At the ML-r2SCAN+rVV10 with HSE06 band edges level, Mg on the Sn site in MgCaSn2As4 in I-4 (remark: further charges may be stable) shows a transition level above valence band (0/-1) of 0.10 eV.

According to ML-DD-RSH-CAM, O incorporated on the P sublattice in MgP2 in P4_32_12 (remark: further charges may be stable) has a transition level above valence band (0/-1) of 1.49 eV.

At the ML-r2SCAN with HSE06 band edges level, W incorporated on the Sb sublattice in BiAl2SbO6 in P-4 (remark: further charges may be stable) shows a transition level above valence band (0/-1) of 3.64 eV.

According to ML-DD-RSH-CAM, N incorporated on the S sublattice in NaCd2AlS4 in I-42m (remark: further charges may be stable) has a transition level above valence band (0/-1) of 1.80 eV.

At the ML-DD-RSH-CAM level, C on N's site in ZnGa2GeN4 in I-42m (remark: further charges may be stable) shows a transition level above valence band (0/-1) of 1.70 eV.

At the ML-r2SCAN+rVV10 with HSE06 band edges level, F incorporated on the S sublattice in Ba2PaInS5 in Cmc2_1 (remark: further charges may be stable) shows a transition level above valence band (0/-1) of 1.21 eV.

At the ML-r2SCAN with HSE06 band edges level, C on O's site in HfW2O8 in P213 (remark: further charges may be stable) shows a transition level above valence band (0/-1) of 3.49 eV.

According to ML-HSE06 hybrid DFT, Ba vacancy in Ba4Al2Si2O11 in C2 (remark: further charges may be stable) has a transition level above valence band (0/-1) of 0.68 eV.

According to ML-DD-RSH-CAM, F incorporated on the O sublattice in ZnGa2TiO6 in Pna2_1 (remark: further charges may be stable) has a transition level above valence band (0/-1) of 5.43 eV.

At the ML-r2SCAN with HSE06 band edges level, the H vacancy in Cd(HF)(AsF6)2 in P2_1/c (remark: further charges may be stable) shows a transition level above valence band (0/-1) of 3.19 eV.

At the ML-HSE06 hybrid DFT level, Zr incorporated on the F sublattice in Ba2OClF in P3m1 (remark: further charges may be stable) shows a transition level above valence band (0/-1) of 3.54 eV.

At the ML-r2SCAN+rVV10 with HSE06 band edges level, S incorporated on the As sublattice in InGa2As3 in Cc (remark: further charges may be stable) shows a transition level above valence band (0/-1) of 1.29 eV.

At the ML-r2SCAN+rVV10 with HSE06 band edges level, Bi incorporated on the Se sublattice in AgCd2GaSe4 in I-42m (remark: further charges may be stable) shows a transition level above valence band (0/-1) of 1.03 eV.

At the ML-DD-RSH-CAM level, interstitial H in ordered CdSe0.25S0.75 in R3m (remark: further charges may be stable) shows a transition level above valence band (0/-1) of 2.35 eV.

According to ML-r2SCAN+rVV10 with HSE06 band edges, Li on Cd's site in MgCdSe2 in P-4m2 (remark: further charges may be stable) has a transition level above valence band (0/-1) of 0.56 eV.

According to ML-HSE06 hybrid DFT, Mg on Y's site in YPO4 in I41/amd (remark: further charges may be stable) has a transition level above valence band (0/-1) of 0.62 eV.

According to ML-DD-RSH-CAM, a Pr interstitial in PrOI in P4/nmm (remark: further charges may be stable; 4f levels left out) has a transition level above valence band (0/-1) of 4.39 eV.

According to ML-HSE06 hybrid DFT, Co on Ge's site in BaGe4O9 in P321 (remark: further charges may be stable) has a transition level above valence band (0/-1) of 1.80 eV.

According to ML-r2SCAN with HSE06 band edges, vanadium incorporated on the Ti sublattice in ordered BaZr0.5Ti0.5O3 in Fm-3m (remark: further charges may be stable) has a transition level above valence band (0/-1) of 2.80 eV.

At the ML-r2SCAN with HSE06 band edges level, W on Ta's site in Ta2O5 in Cm (remark: further charges may be stable) shows a transition level above valence band (0/-1) of 4.36 eV.

At the ML-r2SCAN with HSE06 band edges level, Al incorporated on the Si sublattice in SiO2 in C2/c (remark: further charges may be stable) shows a transition level above valence band (0/-1) of 2.28 eV.

At the ML-r2SCAN with HSE06 band edges level, Cu on Zn's site in CdZnGe2P4 in I-4 (remark: further charges may be stable) shows a transition level above valence band (0/-1) of 0.21 eV.

At the ML-r2SCAN+rVV10 with HSE06 band edges level, Si incorporated on the As sublattice in As2Te3 in C2/m (remark: further charges may be stable) shows a transition level above valence band (0/-1) of 0.45 eV.

According to ML-HSE06 hybrid DFT, Be on Ra's site in RaAlF5 in P212121 (remark: further charges may be stable) has a transition level above valence band (0/-1) of 7.43 eV.